Neural-network predictions for known or invented materials (not simulated directly):

| crystal | symmetry | functional | cohesive energy [eV/atom] |
|---|---|---|---|
| Pt5Ir2Al5HfBa6 | P-1, #2 | ML-r²SCAN | 5.00 |